{"formula": "Ga4Ru3SiO8N4", "sg": "P2", "xc": "ML-DFT (r2SCAN)", "bulk modulus [GPa]": 237}
{"formula": "Li2LuYFe2H12", "sg": "P-4m2", "xc": "ML-DFT (r2SCAN)", "bulk modulus [GPa]": 80}